Estimates for ideal, clean interfaces

When the PtS (100)/cubic ZrO2 (111) interface is calculated with ML-r²SCAN+rVV10, the work of separation is 1.02 J/m².
We ran ML-r²SCAN+rVV10 on the CoGe (001)/AlTi4N3 (0001) interface and found that its work of separation is 4.59 J/m².
When C2/m NbSb2(20-1) on Fm-3m Pd(110) is calculated with ML-r²SCAN+rVV10, the work of separation is 2.96 J/m².
We ran ML-r²SCAN+rVV10 on I-43m Pd16S7(110) on Im-3 IrSb3(110) (remark: this method failed a lab check: work of separation) and found that its work of separation is 2.53 J/m².
We ran ML-r²SCAN+rVV10 on the Ti2AlC (0001)/TlErS2 (0001) interface (remark: this method failed a lab check: work of separation) and found that its work of separation is 1.39 J/m².
We ran ML-r²SCAN+rVV10 on the tetragonal YSi2 (101)/Sr2Si (001) interface (remark: this method failed a lab check: work of separation) and found that its work of separation is 1.23 J/m².
We ran ML-r²SCAN+rVV10 on the HfTe3 (001)/Ba2ZnAs2 (010) interface (remark: this method failed a lab check: work of separation) and found that its work of separation is 0.62 J/m².
We ran ML-r²SCAN+rVV10 on the hexagonal Co (0001)/PdTe (0001) interface and found that its work of separation is 2.34 J/m².